Machine-learning estimates, not calculations

Pm-3m NdCd(100) on a Pnma Ru4Si3(001) substrate | ML-estimated r2SCAN+rVV10 | separation work 3.8 J m⁻²
R-3m RbLuS2(10-11) on a Pna21 MgSiN2(100) substrate | ML-estimated r2SCAN+rVV10 | separation work 0.6 J m⁻²
P6/mmm TiB2(10-11) on an Imma BaAg2(121) substrate | ML-estimated r2SCAN+rVV10 | separation work 1.8 J m⁻²
Pnma MgB4(100) on an I222 Ag2BaSnSe4(010) substrate | ML-estimated r2SCAN+rVV10 | separation work 0.6 J m⁻²
Pm-3m YZn(111) on Fm-3m BaF2(110) | ML-estimated r2SCAN+rVV10 (remark: this method failed a lab check: work of separation) | separation work 1.2 J m⁻²
Pm-3m YbPd(110) on a P63/mmc VP(10-10) substrate | ML-estimated r2SCAN+rVV10 | separation work 2.1 J m⁻²
Pm-3m YbPd(111) on a P63/mmc Hf(10-10) substrate | ML-estimated r2SCAN+rVV10 | separation work 3.3 J m⁻²
P6/mmm BaAg5(0001) on a Fm-3m K2Te(111) substrate | ML-estimated r2SCAN+rVV10 (remark: this method failed a lab check: work of separation) | separation work 0.6 J m⁻²
P63/mmc Zr2InN(0001) on Cmcm Ta3N5(110) | ML-estimated r2SCAN+rVV10 (remark: this method failed a lab check: work of separation) | separation work 3.6 J m⁻²
interface between Pb(111) and Al-terminated V2AlC(0001) (211 MAX type) | ML-estimated r2SCAN+rVV10 (remark: this method has passed no lab check, and failed one on pairs that react) | ideal work of separation (W_sep) 1.4 J m⁻²
I4/mmm ZrH2(101) on a Pm-3m SrMg(100) substrate | ML-estimated r2SCAN+rVV10 | separation work 1.5 J m⁻²
Pnnm CrB4(100) on F-43m ZnS(110) | ML-estimated r2SCAN+rVV10 (remark: this method failed a lab check: work of separation) | separation work 2.6 J m⁻²
Cmcm Pd3S(111) on a Fm-3m Ni(111) substrate | ML-estimated r2SCAN+rVV10 | separation work 3.1 J m⁻²
Fm-3m Rh(100) on a Fm-3m Na2O(111) substrate | ML-estimated r2SCAN+rVV10 (remark: this method failed a lab check: work of separation) | separation work 0.7 J m⁻²
I4/mmm WSi2(001) on a P6/mmm HfB2(10-11) substrate | ML-estimated r2SCAN+rVV10 | separation work 3.4 J m⁻²
P42/nmc HfO2(001) on a P21/c Sr2B2O5(001) substrate | ML-estimated r2SCAN+rVV10 | separation work 1 J m⁻²
Pnma Co2Si(100) on a P63/m Nb3Te4(10-10) substrate | ML-estimated r2SCAN+rVV10 | separation work 2.4 J m⁻²
Cmcm CrB(010) on R3m BaTiO3(11-20) | ML-estimated r2SCAN+rVV10 (remark: this method failed a lab check: work of separation) | separation work 1.5 J m⁻²
R-3m Sb(0001) on a P63mc ZnS(0001)A substrate | ML-estimated r2SCAN+rVV10 (remark: this method failed a lab check: work of separation) | separation work 0.5 J m⁻²
P6/mmm NbB2(0001) on a P42/mnm IrO2(110) substrate | ML-estimated r2SCAN+rVV10 | separation work 5 J m⁻²
Fm-3m Ir(111) on a Pn-3m SiC2N4(110) substrate | ML-estimated r2SCAN+rVV10 (remark: this method failed a lab check: work of separation) | separation work 0.6 J m⁻²
Fm-3m Cu(100) on a Cmc21 Bi2SiO5(100) substrate | ML-estimated r2SCAN+rVV10 (remark: this method failed a lab check: work of separation) | separation work 1.3 J m⁻²
P63/mmc Hf(10-11) on an Immm Na2PtO2(001) substrate | ML-estimated r2SCAN+rVV10 (remark: this method failed a lab check: work of separation) | separation work 2 J m⁻²
P6222 NbSi2(10-10) on a Fm-3m LaMg3(111) substrate | ML-estimated r2SCAN+rVV10 | separation work 2.8 J m⁻²
interface between Ag(001) and TiO2(001) (brookite structure) | ML-estimated r2SCAN+rVV10 (remark: this method failed a lab check: a work of adhesion's change between two substrates) | ideal work of separation (W_sep) 0.7 J m⁻²
I41/amd YSi2(101) on a P42/mnm SnO2(100) substrate | ML-estimated r2SCAN+rVV10 (remark: this method failed a lab check: work of separation) | separation work 2.7 J m⁻²
Au(001) on KCl(001) (rock salt structure) | ML-estimated r2SCAN+rVV10 (remark: this method failed a lab check: a work of adhesion's change between two substrates) | ideal work of separation (W_sep) 0.4 J m⁻²
Rh(001) on NaTaO3(001) (orthorhombic perovskite structure) | ML-estimated r2SCAN+rVV10 (remark: this method failed a lab check: a work of adhesion's change between two substrates) | ideal work of separation (W_sep) 1.4 J m⁻²
interface between Pt(111) and Ti-terminated Ti5Si3(0001) (Mn5Si3 type) | ML-estimated r2SCAN+rVV10 (remark: this method has passed no lab check, and failed one on pairs that react) | ideal work of separation (W_sep) 5.5 J m⁻²
P63/mmc RhTe(10-10) on a P63mc MoN(11-20) substrate | ML-estimated r2SCAN+rVV10 | separation work 1.6 J m⁻²
P-6m2 WN(0001) on P3121 GaPO4(10-10) | ML-estimated r2SCAN+rVV10 (remark: this method failed a lab check: work of separation) | separation work 1.9 J m⁻²
Fm-3m Ir(111) on a P4/mmm BaNb7O9(001) substrate | ML-estimated r2SCAN+rVV10 | separation work 2 J m⁻²